| formula | symmetry | case | functional | formation energy E$_f$ [eV] |
|---|---|---|---|---|
| Mo1 N1 Ta2 | #51 | neutral N vacancy (V$_\text{N}$), N-rich | ML-r2SCAN | 3.06 |
| LaHfN2 | Fd-3m | neutral N vacancy, N-rich | ML-r2SCAN | 3.97 |
| Mg3 Mo1 O6 | #14 | neutral Mg vacancy (V$_\text{Mg}$), Mg-rich | ML-r2SCAN | 8.11 |
| Ti8C2Co3 | C2/m | neutral Co vacancy, Co-rich | ML-r2SCAN | 1.44 |
| Ag1 Hf1 Sc1 | #63 | neutral Sc vacancy (V$_\text{Sc}$), Sc-rich | ML-r2SCAN | 2.33 |
| Cu2 Se7 Tl3 | #173 | neutral Se vacancy (V$_\text{Se}$), Se-rich | ML-r2SCAN | 0.27 |
| Ba3 In1 Ir3 | #63 | neutral Ba vacancy (V$_\text{Ba}$), Ba-rich | ML-r2SCAN | 2.00 |
| Co1 Pt3 | #140 | neutral Co vacancy (V$_\text{Co}$), Co-rich | ML-r2SCAN | 1.26 |
| Ga1 Pt6 V1 | #123 | neutral Ga vacancy (Vac$_\text{Ga}$), Ga-rich | ML-r2SCAN | 2.14 |
| Al1 Co3 Mn2 | #65 | neutral Co vacancy (V$_\text{Co}$), Co-rich | ML-r2SCAN | 1.89 |
| Y2Cu2Ag | P4/mbm | neutral Cu vacancy, Cu-rich | ML-r2SCAN+rVV10 | 0.68 |
| Ba3 O7 Rh2 | #68 | neutral O vacancy (V$_\text{O}$), O-rich | ML-r2SCAN | 2.43 |
| As6 Cr3 Ti17 | #65 | neutral As vacancy (V$_\text{As}$), As-rich | ML-r2SCAN | 4.26 |
| Ca12 O32 Ru1 V7 | #1 | neutral Ca vacancy (Vac$_\text{Ca}$), Ca-rich | ML-r2SCAN | 8.31 |
| Mo2 P1 Sn1 | #194 | neutral P vacancy (V$_\text{P}$), P-rich | ML-r2SCAN | 3.13 |
| antifluorite Ca$_2$Si | - | neutral Si vacancy (V$_\text{Si}$), Si-rich | ML-r2SCAN | 2.78 |